- MgPd on Si(111): ML-DFT (r2SCAN) interfacial energy per unit area (γ_int) 0.39 J m-2
- 4H-SiC(000-1)–PtAl2 interface: ML-DFT (r2SCAN) interfacial energy per unit area (γ_int) 1.87 J m-2
- SiGe(110)–TaV2 interface: ML-DFT (r2SCAN) interfacial energy per unit area (γ_int) 0.22 J m-2
- V2Ga5 on InP(110): ML-DFT (r2SCAN) interfacial energy per unit area (γ_int) 1.02 J m-2
- CdZnTe2(110)–ScCu2Ga interface: ML-DFT (r2SCAN) interfacial energy per unit area (γ_int) -0.02 J m-2
- GaN(10-10)–LaPd5 interface: ML-DFT (r2SCAN) interfacial energy per unit area (γ_int) 0.74 J m-2
- AlSb(001)–Be interface: ML-DFT (r2SCAN) interfacial energy per unit area (γ_int) 1.60 J m-2
- InP(110)–TiGa3 interface: ML-DFT (r2SCAN) interfacial energy per unit area (γ_int) 0.96 J m-2
- TaB on InGaP2(001): ML-DFT (r2SCAN) interfacial energy per unit area (γ_int) 1.49 J m-2
- Pt3Sn on GaAs(110): ML-DFT (r2SCAN) interfacial energy per unit area (γ_int) 0.29 J m-2
- Si(110)–ScNi2 interface: ML-DFT (r2SCAN) interfacial energy per unit area (γ_int) -0.30 J m-2
- InGaAs2(001)–CaSi interface: ML-DFT (r2SCAN) interfacial energy per unit area (γ_int) -0.63 J m-2